Estimates, from a fitted model

For each compound: ML-estimated total thermal conductivity [W/m·K]; ML-estimated Debye temperature Θ_D [K]; ML-estimated formation enthalpy [eV/atom]
Sr3Al3P5 | 3.43 353 -1.10
VGeTe3 | 1.47 193 -0.34
CsCa3NF4 | 1.53 357 -3.07
Li3PSe4 | 1.76 209 -0.89
LiNdTiO4 | 2.01 509 -3.33
CsTlI2 | 0.372 94.0 -1.18
Cr7Si3IO13 | 3.07 500 -2.36
Cs2ZnCl3Br (space group Cmce) | 0.52 133 -1.97
MnZnSi2O6 | 3.74 544 -2.70
SbCo2S2 | 3.79 360 -0.45
Si2Ru | 16.8 600 -0.50
GeS3 (space group P-421m) | 3.47 221 -0.34
Gd3SiBr3 | 0.86 208 -1.62
Al8Co3CO16 | 5.5 755 -2.85
ScAg2Cl5 | 0.499 163 -1.55
Li3LuPd2 | 54 224 -0.50